Approximate values from a learned model for known or invented materials (not first-principles results)

Calculations on a vacancy on the S sublattice in orthorhombic VPS₃ in Pnnm with ML-DD-RSH-CAM (remark: further charges may be stable) yield a trap level Et − Ev (+/0) of 0.61 eV. With ML-hybrid DFT (HSE06), we obtain for a (001)-oriented surface of monoclinic Hf₃Cu₂Tl₂Se₈ in C2/m (from the bulk band edges) an ionization energy of 5.16 eV. With ML-r2SCAN+rVV10, we obtain for tetragonal Zr₅Te₄(110)/orthorhombic zirconia(100) (remark: this method failed a lab check) a work of separation of 1.02 J/m^2. Calculations on a (115)-oriented surface of tetragonal Ca₄Ni₁₅V in P4/mmm with ML-RPBE yield a ΔE_OH* (RPBE) of -1.35 eV. Calculations on TiTaSbO6 in P-31c with ML-DFT (r2SCAN) yield an effective hole mass of 0.49 m₀. With ML-r2SCAN+rVV10 with HSE06 band edges, we obtain for the monoclinic niobium pentoxide (100)/orthorhombic yttrium fluoride (010) interface a valence band discontinuity ΔEv (positive if higher in Nb₂O₅) of 2.42 eV. With ML-RPBE, we obtain for a (101̄3)-oriented surface of hexagonal Tl₂Rh₃ in P6₃mc a DFT-RPBE adsorption energy E_ads of H of -0.48 eV. With ML-r2SCAN+rVV10, we obtain for a-Se-Ge-S (7 at.% Ge and 5 at.% S, balance Se) (remark: a learned potential made the glass) a Young's modulus (Y) of 11.7 GPa.